Estimates, from a fitted model

# ML-estimated lattice constant a [nm]
Nd₂MoO₅ (space group No. 85): 0.787
Ca₃TeP₂Pb₃O₁₄ (space group No. 150): 0.937
TePtSb2 (space group P4/nmm): 0.5346
CeTeOsO (space group P4/nmm): 0.4124
Mg₂Fe₃Si₃O₁₂ (space group No. 230): 1.138
HoSnPt₀.₂Au₀.₈ (space group No. 189): 0.702
Ti₁.₃Fe₀.₇O₃ (space group No. 148): 0.708
Fe2CGa (space group F-43m): 0.3833